Ba2GaSbO6 (I4/m); ML-hybrid DFT (HSE06); αe: 15.8 Å³ per formula unit
orthorhombic AgInS2, Sr replacing Ag, under the most favorable growth conditions for the defect; ML-r2SCAN with HSE06 band edges (remark: further charges may be stable); formation energy at the VBM for charge state +1: -0.07 eV
Lu2Hf3C2O4 (P-3m1); ML-DFT (r2SCAN); atomisation energy per atom: 7.47 eV atom⁻¹
Sr2Sc2O5 (Pbcm); ML-r2SCAN shifted to the HSE06 gap; absorption threshold for vertical transitions at α = 10 μm⁻¹: 5.94 eV